README: all listed values are machine-learned estimates of what the stated method would give and should not be cited as calculations or measurements. Some random noise has been added.

For Co(0001) on HfO2(001) (tetragonal zirconia type) with 9.4 N atoms per square nanometre where the two meet (remark: this method failed a lab check: a work of adhesion's change between two substrates), the relaxed separation work at the estimated r2SCAN+rVV10 level of theory is 1.0 J m-2.
In this work, the Eb for neutral pair from neutral constituents (energy released on pairing) for the Mn_Si–Ni_i complex in zinc blende Si0.5Ge0.5 (ordered alloy) at the estimated HSE06 level is 1.79 eV.
For the manganese-zirconium pair (Mn_Si–Zrᵢ) in Si (elemental silicon), the pairing energy (neutral defects, > 0 is attractive) at the estimated HSE06 level of theory is 2.4 eV.
The short answer is that the estimated HSE06 E_bind (neutral defects, isolated defects minus complex) for a defect pair of substitutional Se and substitutional Se (Se_Ge–Se_Ge) in Ge is 1.7 eV.
The predicted complex binding energy for neutral defects (energy cost of separating the pair) for the Cr–Mo complex (Cr_{Ce}–Mo_{i}) in ceria (cerium dioxide) (Fm-3m), using estimated HSE06, is 3.6 eV.
The table lists the estimated HSE06 E_b for neutral defects (energy released on pairing) for the Cl(i)–Ag(Al) pair in AlN (aluminum nitride) as 2.03 eV.
At the estimated r2SCAN level, the segregation energy (minimum dopant energy over interface sites minus its energy within the semiconductor) for interstitial Ni at the plane of contact between NbGe2 and Si(111) (remark: an idealized interface) is -1.7 eV.
In this work, the E_b (neutral pair from neutral constituents, positive = bound) for the H–Ta complex (H_N–Ta_i) in zinc-blende boron nitride at the estimated HSE06 level is about 7.5 eV.
At the estimated HSE06 level, the E_bind (neutral pair from neutral constituents, positive if bound) for the Na–Nb complex (Na_Y–Nb_i) in C-type yttrium(III) oxide is 6.0 eV.
